Values estimated by a neural network for known or invented materials.

formula & symmetry & theory & product of resistivity and electron mean free path along the least favourable axis [×10⁻¹⁶ Ω m²] \\
\hline
orthorhombic La3SnS2 & No. 70 & ML-r2SCAN+rVV10 & 35.6 \\
ScRh2In & P4/mmm & ML-DFT-r2SCAN & 52 \\
tetragonal Sc5CoHf4 & No. 123 & ML-DFT-r2SCAN & 48.0 \\
tetragonal BaCa3Mg4 & No. 123 & ML-DFT-r2SCAN & 18.9 \\
rhombohedral SrCu4Zn3 & No. 166 & ML-DFT-r2SCAN & 26.6 \\
Ti3Tc9As4Os3Rh4 & Pmma & ML-DFT-r2SCAN & 52 \\
monoclinic Ti2Cr4Ge3S3 & No. 15 & ML-DFT-r2SCAN & 71 \\
monoclinic Sc2RhGeGa & No. 12 & ML-DFT-r2SCAN & 36.8 \\
trigonal Sr6Al4Bi8Rh3 & No. 164 & ML-r2SCAN+rVV10 & 220 \\
tetragonal Au3Se2 & No. 113 & ML-DFT-r2SCAN & 39.9 \\
hexagonal LaRh6Sn3Si & No. 187 & ML-DFT-r2SCAN & 24.9 \\
tetragonal Sc6Ga2Cu6Pt & No. 99 & ML-DFT-r2SCAN & 44.4 \\
Y3Ga6Cu9BPd5 & P-1 & ML-DFT-r2SCAN & 23.9 \\
hexagonal Ca5Al5Cu2Ag15Pd3 & No. 186 & ML-DFT-r2SCAN & 24.2 \\
Sr3In5 & Cmcm & ML-DFT-r2SCAN & 72 \\
tetragonal Ni6GaSn & No. 123 & ML-DFT-r2SCAN & 23.3 \\
TaWS4 & Cmm2 & ML-r2SCAN+rVV10 & 252 \\
hexagonal Cr4CBi2 & No. 189 & ML-DFT-r2SCAN & 60 \\
monoclinic Ca4AlGa & No. 15 & ML-DFT-r2SCAN & 70 \\
monoclinic PtCu3Zn & No. 12 & ML-DFT-r2SCAN & 11.6 \\
monoclinic Pd4CuSn & No. 12 & ML-DFT-r2SCAN & 13.1 \\
monoclinic Ca2Pt2Zn3 & No. 12 & ML-DFT-r2SCAN & 22.2 \\
La5Rh & Cmmm & ML-DFT-r2SCAN & 25.8 \\
monoclinic Ca3Pt4Zn7 & No. 12 & ML-DFT-r2SCAN & 25.5 \\